Rough figures, taken from calculations and perturbed at random.

Next is As- or P-site Se at the In$_{0.5}$Ga$_{0.5}$P-on-GaAs(001) interface (1.56×10¹⁴ per cm²), where approximate HSE06 hybrid DFT puts the interfacial segregation energy relative to bulk In$_{0.5}$Ga$_{0.5}$P at 0.0 eV.
Density functional theory with approximate HSE06 hybrid DFT puts the binding energy (positive = bound) for neutral pair from neutral constituents for a Si atom occupying an Al lattice site paired with a Hf atom occupying an Al lattice site in θ-aluminum(III) oxide (C2/m) at about 1.08 eV.
Modelling a Ti atom occupying a Hf lattice site paired with a C atom occupying an O lattice site in ordered Hf$_{0.5}$Zr$_{0.5}$O$_{2}$ (Pc, an ordered alloy) (remark: the host may rearrange around C_O–Ti_Hf(+4)) with approximate HSE06 hybrid DFT, one finds that the transition level ε(4+/2+) measured from the VBM is 2.14 eV.
Approximate r2SCAN+rVV10 with HSE06 band edges predicts the CBO (In$_{2}$Se$_{3}$-tet relative to ZrSeS) for the 2D heterostructure In2Se3-tet/ZrSeS to be 1.2 eV.
The approximate r2SCAN meta-GGA prediction for the average segregation energy per defect of a Σ19(331) grain boundary in Ir with P in hole 1 is about -2.3 eV.
